For lithium rubidium bromide (Li$_{0.99}$Rb$_{0.01}$Br): ML-estimated highest phonon frequency ≈ 176 wavenumbers
For the W-In compound WIn$_2$ [C2/m, No. 12]: ML-estimated highest phonon frequency ≈ 188 wavenumbers
For Co$_{0.75}$Fe$_{0.25}$C$_2$O$_2$F$_3$: ML-estimated highest phonon frequency ≈ 1742 wavenumbers
For calcium nickel molybdenum oxide (Ca$_2$NiMoO$_6$): ML-estimated highest phonon frequency ≈ 802 wavenumbers
For CeSiO: ML-estimated highest phonon frequency ≈ 490 wavenumbers
For Na3IrBr6O12: ML-estimated highest phonon frequency ≈ 842 wavenumbers
For Mg3Ag0.03Mn0.97Te4: ML-estimated highest phonon frequency ≈ 265 wavenumbers